Surrogate-model predictions

Crystal; Functional; Work of separation [J/m²]
LaPb3 (111) (Pm-3m)/NiAs (10-11) (P6_3/mmc); ML-predicted r²SCAN+rVV10; 1.87
W5Si3 (110) (I4/mcm)/ScNi2 (111) (Fd-3m); ML-predicted r²SCAN+rVV10; 4.59
GdGaO3 (100) (Pnma)/Ca2Sn (001) (Pnma); ML-predicted r²SCAN+rVV10; 1.38
Pm-3m YbHg(110) on Pm-3m Po(100); ML-predicted r²SCAN+rVV10; 1.53